Estimated by a model fitted to DFT

compound	functional	work of interfacial separation [J m⁻²]
Au(100)/HoRh(110)	ML-r2SCAN+rVV10	3
TiN(100)/YB4(100)	ML-r2SCAN+rVV10	1.5
PdAs2(100)/Cu2GeTe3(010)	ML-r2SCAN+rVV10	0.8
P-3m1 Nd2O3(0001) on R-3m Bi2GeTe4(0001)	ML-r2SCAN+rVV10	0.3
YPd3(111)/Bi(0001)	ML-r2SCAN+rVV10	1.5
Ti5Si4(001)/LaBi(100)	ML-r2SCAN+rVV10	1.7
ScB12(110)/TiSb2(101)	ML-r2SCAN+rVV10	2.2
Pnma Cr3C2(001) on P63/mmc CuS(0001)	ML-r2SCAN+rVV10	3.7
Pm-3m YbIn(100) on Pnnm CrB4(101)	ML-r2SCAN+rVV10	2.9
P42/mnm MgF2(100) on Fm-3m PbSe(100)	ML-r2SCAN+rVV10	0.2
P63/mmc K3P(10-10) on P63/mmc WSe2(0001)	ML-r2SCAN+rVV10	0.3
ScSb(100)/Pa(110)	ML-r2SCAN+rVV10	2